# Learned estimates of DFT results (not calculations)

With ML-DFT (r2SCAN), we obtain for Mg5Ag4Au in P4/mmm, tetragonal an imaginary part of the dielectric constant due to interband transitions at 5 eV of 2.22.
Calculations on CoY5Au4 in P4/mmm with ML-DFT (r2SCAN) yield an imaginary part of the dielectric constant due to interband transitions at 5 eV of 7.21.
Calculations on YGe2Ag in P4/mmm, tetragonal with ML-DFT (r2SCAN) yield an imaginary part of the dielectric constant due to interband transitions at 5 eV of 6.94.
Calculations on Ti4Mn5Cu2C4 in P4mm, tetragonal with ML-DFT (r2SCAN) yield an imaginary part of the dielectric constant due to interband transitions at 5 eV of 10.5.
With ML-DFT (r2SCAN), we obtain for Zr3Ti2 in Pmmm, orthorhombic an imaginary part of the dielectric constant due to interband transitions at 5 eV of 7.59.
With ML-DFT (r2SCAN), we obtain for BaCa5Au2 in Immm, orthorhombic an imaginary part of the dielectric constant due to interband transitions at 5 eV of 3.37.
With ML-DFT (r2SCAN), we obtain for TiPt2Zn2 in C2/m, monoclinic an imaginary part of the dielectric constant due to interband transitions at 5 eV of 9.3.
Calculations on Mg4Cu5Zn in P4/mmm, tetragonal with ML-DFT (r2SCAN) yield an imaginary part of the dielectric constant due to interband transitions at 5 eV of 3.50.
Calculations on HfMnW3 in Cmcm, orthorhombic with ML-DFT (r2SCAN) yield an imaginary part of the dielectric constant due to interband transitions at 5 eV of 14.8.
Calculations on U8Fe3Sb2Pd12O5 in Cmmm, orthorhombic with ML-DFT (r2SCAN) yield an imaginary part of the dielectric constant due to interband transitions at 5 eV of 7.42.
With ML-DFT (r2SCAN), we obtain for La3Rb2Ga4 in C2/m, monoclinic an imaginary part of the dielectric constant due to interband transitions at 5 eV of 4.96.
Calculations on Zr2Co3Po3PtRhC12 in C2, monoclinic with ML-DFT (r2SCAN) yield an imaginary part of the dielectric constant due to interband transitions at 5 eV of 7.45.
With ML-DFT (r2SCAN), we obtain for Ca6LaAlGa4Ag5 in P4/nmm, tetragonal an imaginary part of the dielectric constant due to interband transitions at 5 eV of 4.57.
Calculations on Mn3VFe3PdRu6 in R-3m, rhombohedral with ML-DFT (r2SCAN) yield an imaginary part of the dielectric constant due to interband transitions at 5 eV of 8.8.
With ML-DFT (r2SCAN), we obtain for Ta5Ge3 in I4/mcm an imaginary part of the dielectric constant due to interband transitions at 5 eV of 12.4.
Calculations on SnAuAs in C2/m, monoclinic with ML-DFT (r2SCAN) yield an imaginary part of the dielectric constant due to interband transitions at 5 eV of 6.94.
With ML-DFT (r2SCAN), we obtain for Sc2ZnAl2 in C2/m an imaginary part of the dielectric constant due to interband transitions at 5 eV of 10.9.
Calculations on NNiC in P4/nmm with ML-r²SCAN+rVV10 yield an imaginary part of the dielectric constant due to interband transitions at 5 eV of 3.13.
Calculations on LaCo in Pnma, orthorhombic with ML-DFT (r2SCAN) yield an imaginary part of the dielectric constant due to interband transitions at 5 eV of 5.75.
Calculations on ZnPtCuGe in F-43m, cubic with ML-DFT (r2SCAN) yield an imaginary part of the dielectric constant due to interband transitions at 5 eV of 8.31.
With ML-DFT (r2SCAN), we obtain for Ca3Mg in P4/mmm, tetragonal an imaginary part of the dielectric constant due to interband transitions at 5 eV of 2.51.
With ML-DFT (r2SCAN), we obtain for TeCa2Al4 in Immm, orthorhombic an imaginary part of the dielectric constant due to interband transitions at 5 eV of 5.81.
Calculations on ZrVMo2 in F-43m, cubic with ML-DFT (r2SCAN) yield an imaginary part of the dielectric constant due to interband transitions at 5 eV of 14.2.
Calculations on Sr3Ca18ZnGa12 in C2 with ML-DFT (r2SCAN) yield an imaginary part of the dielectric constant due to interband transitions at 5 eV of 4.37.
Calculations on Y10Al5Ga9Rh6 in Cmmm, orthorhombic with ML-DFT (r2SCAN) yield an imaginary part of the dielectric constant due to interband transitions at 5 eV of 8.16.
With ML-DFT (r2SCAN), we obtain for TaPdAu in P42/mcm, tetragonal an imaginary part of the dielectric constant due to interband transitions at 5 eV of 10.8.
With ML-DFT (r2SCAN), we obtain for Mg5Pd6Nb in Cmmm, orthorhombic an imaginary part of the dielectric constant due to interband transitions at 5 eV of 5.25.
With ML-DFT (r2SCAN), we obtain for BaPd2Al2 in C2/c an imaginary part of the dielectric constant due to interband transitions at 5 eV of 4.92.
With ML-DFT (r2SCAN), we obtain for Y2Zn3Ge in Pmm2, orthorhombic an imaginary part of the dielectric constant due to interband transitions at 5 eV of 9.9.
Calculations on Cr3NbIr2 in Cmmm with ML-DFT (r2SCAN) yield an imaginary part of the dielectric constant due to interband transitions at 5 eV of 11.7.
Calculations on Ti4AsN3 in P63/mmc with ML-DFT (r2SCAN) yield an imaginary part of the dielectric constant due to interband transitions at 5 eV of 8.21.
With ML-DFT (r2SCAN), we obtain for Zr2PtNiIr2Al2 in P-4m2, tetragonal an imaginary part of the dielectric constant due to interband transitions at 5 eV of 13.7.